Machine-learning estimates, not calculations

According to ML-HSE06, a nearest-neighbor pair of Si replacing a Ga atom and a Si atom occupying a Ga site in β-Ga2O3 has a binding energy (positive if they attract) (Si_Ga(+1) + Si_Ga(+1) → Si_Ga–Si_Ga(+2)) of -0.3 eV.

At the estimated HSE06 level, a complex of a Na atom occupying a Hf site and W at a Hf site in monoclinic HfO2 [P21/c] shows a binding energy (positive if they attract) (Na_Hf(-1) + W_Hf(+2) → Na_Hf–W_Hf(+1)) of 0.75 eV.